compound; space group; theory; Im ε_inter at ħω = 5 eV
Fe14MoPt; P4/mmm; ML-DFT-r2SCAN; 6.94
In2Bi2Pd7S2N7; Cm; ML-DFT-r2SCAN; 6.45
Sr2La4Co9Cu9; C2; ML-DFT-r2SCAN; 6.08
Y4Mg3Ni; P4/mmm; ML-DFT-r2SCAN; 5.04
Sr2PtInN; P4/mmm; ML-DFT-r2SCAN; 3.99
CaSr2Ge; I4/mmm; ML-DFT-r2SCAN; 3.33
Ca4TiRh2; C2/m; ML-DFT-r2SCAN; 3.93
Sc2Ni6P5; I4/mmm; ML-DFT-r2SCAN; 8.03